Machine-learning estimates (not first-principles results).

When ML antimonene/NiSi2(110) is calculated with ML-r²SCAN+rVV10, the unrelaxed work of separation is 0.64 J/m².
We ran ML-r²SCAN on amorphous MgO–La2O3–TiO2 (81.4 mol% MgO, 13 mol% La2O3, 5.6 mol% TiO2) (remark: a learned potential made the glass) and found that its predicted gap with tail states is 3.51 eV.
When YPtSn4 (space group Cmcm) is calculated with ML-r²SCAN, the shear modulus is 20.4 GPa.
We ran ML-r²SCAN+rVV10 on ScAgO2 (space group P-421m) and found that its mean lattice thermal conductivity with one isotope of each element at 300 K by the Boltzmann equation in r2SCAN is 6.8 W/(m K).
When the rubidium barium niobium selenide RbBaNbSe4 (space group #11) is calculated with ML-r²SCAN+rVV10, the formation energy is -1.52 eV per atom.
When antisite W on the Hf sublattice in hafnium tungsten nitride Hf3WN6 (space group #33) is calculated with ML-r²SCAN with HSE06 band edges (remark: further charges may be stable), the transition level above valence band (0/-1) is 2.40 eV.
We ran ML-r²SCAN on GdCu3(OH)6Cl3 (space group #164) (temperature: 300 K) and found that its isotopically pure lattice thermal conductivity is 2.32 W/(m K).
We ran ML-HSE06 on the cadmium zinc oxide Cd8Zn3O11 (space group #166) and found that its predicted band gap is 1.00 eV.
We ran ML-r²SCAN on MnCo2Ge2 (space group P-3m1) and found that its shear modulus is 60 GPa.
When amorphous C36B33N22Hf9 (mass density 2.803 g cm⁻³) is calculated with ML-r²SCAN+rVV10 (remark: a learned potential made the glass), the Young's modulus is 364 GPa.
We ran ML-HSE06 on the sodium yttrium vanadium oxide NaYVO4 (space group #113) and found that its predicted band gap is 2.97 eV.
When C21H15NbO6 (space group R3) is calculated with ML-r²SCAN+rVV10, the predicted band gap is 2.94 eV.
When amorphous S48Ge35As17 is calculated with ML-HSE06 (remark: a learned potential made the glass), the predicted gap without tail states is 2.21 eV.
We ran ML-r²SCAN on the Cd–Ti exchange defect in cadmium titanium sulfide CdTi3S6 (space group #163) (charge: 0) and found that its energy to exchange two nearby atoms is 1.08 eV.
We ran ML-r²SCAN on the (11-3) surface of Co2Rh13 (space group P-1) and found that its work function is 5.07 eV.
We ran ML-r²SCAN+rVV10 with HSE06 band edges on ML ZrS2/NbC(100) (remark: this method failed a lab check) and found that its electron barrier is 0.31 eV.